Estimates, from a fitted model

MgW2Se5 (RT): ML-estimated ionization energy = 5.39 eV